Surrogate-model predictions

1. Pm-3m HoRh(110) on R-3c GaF3(0001): surrogate r2SCAN+rVV10 (remark: this method failed a lab check: work of separation) work per unit area to separate the interface into two free surfaces 2.8 J/m^2